formula, symmetry, method, spectral width of the indefinite-permittivity range [eV]
Ta2Fe3Rh3, #47, ML-r²SCAN, 0.000
Sc2In3, #43, ML-r²SCAN, 0.000